Estimated by a model fitted to DFT

formula & space group & system & theory & remark & result \\
\hline
3C-SiC & F-43m & Cl_C substitution next to a hydrogen atom at an interstitial site & ML-HSE06 & shallow levels aren't counted & location of ε(+2/+1) above the valence band edge 1.71 eV \\
β-Ga2O3 & C2/m & Re substituting for Ga next to a vacant Ga site & estimated HSE06 & shallow levels aren't counted & -1/-2 thermodynamic level (from VBM) 3.68 eV \\
rock-salt MgO & - & Y atom occupying a Mg site beside S at an O site & ML-predicted HSE06 & shallow levels aren't counted & +1/0 thermodynamic level (from VBM) 6.27 eV \\
monoclinic HfO2 & - & As_O-Li_i complex & surrogate HSE06 & shallow levels aren't counted & (+4/+2) level measured from the valence band maximum 1.93 eV \\
bixbyite In2O3 & - & Zn atom occupying an In site beside a Be atom occupying an In site & surrogate HSE06 & shallow levels aren't counted & +2/+1 thermodynamic level (from VBM) 0.3 eV \\